- tetragonal GeO2 (100)/AlP (110) junction: ML-r²SCAN+rVV10 interface dipole 0.63 eV